formula	space group	system	theory	remark	result
film of Ti(0001) on brookite-structured TiO$_2$(001)	-	-	ML-r²SCAN+rVV10 with HSE06 band edges	-	electron injection barrier 0.2 eV
Sc$_2$Mn(PO$_4$)$_2$	P$\bar{1}$	-	ML-r²SCAN	-	predicted E$_{gap}$ 2.8 eV
CsYTe4	P4/nbm	-	ML-r²SCAN+rVV10	-	hole eff. mass 0.4 m₀
Pt3Ni	I4/mmm	(105) surface	ML-r²SCAN	-	WF 5.2 eV
Al$_2$Te$_2$O	Imm2	-	ML-r²SCAN	-	elastic shear modulus 22 GPa
ZrIn8C7	R-3m	(10-14) surface	ML-RPBE	-	DFT-RPBE adsorption energy E$_{ads}$ of H -0.7 eV
Ba2RhSn	P21/m	(10-1) surface	ML-r²SCAN	-	WF 2.0 eV
Nd$_2$Ga$_{15}$Ge$_2$	R$\bar{3}$m	-	ML-r²SCAN	-	compression modulus 68 GPa
film of Cu(001) on C-terminated Ti$_3$AlC(001)	-	-	ML-r²SCAN+rVV10	this method failed a lab check	interfacial cleavage energy 3.2 J/m²
RuCuSi2	P21	(100) surface	ML-RPBE	-	DFT-RPBE adsorption energy E$_{ads}$ of H 0.0 eV
Ca2CoMn3Ga4	P-4m2	-	ML-r²SCAN	-	predicted E$_{gap}$ 0.0 eV
antifluorite Na$_2$O(110)/tetragonal BaCu$_2$O$_2$(001) heterojunction, coincidence cell 2	-	-	ML-r²SCAN+rVV10 with HSE06 band edges	-	VBO (film − the substrate) -0.9 eV
amorphous Al51Si34Sr15 oxide	-	-	an ML model of a learned potential	-	density 2.9 g/cm³
Y$_2$MgZrO(110)	P4/mmm	-	ML-RPBE	-	DFT-RPBE adsorption energy E$_{ads}$ of H -0.9 eV
Er3Mg3TeH9S9O6	P63/m	-	ML-r²SCAN	-	elastic shear modulus 22 GPa
ZnAl4P2Se4	C222	(010) surface	ML-r²SCAN	-	valence band maximum below the vacuum level 5.8 eV